Machine-learning estimates, not calculations

Compound, Symmetry, Case, Method, "Complex binding energy (As_Hf^{+1} + Sr_Hf^{0} → (As_Hf–Sr_Hf)^{+1}, energy cost of separating the pair) [eV]"
monoclinic HfO2, #14, strontium-arsenic pair (Sr_Hf–As_Hf), ML-HSE06, 1.02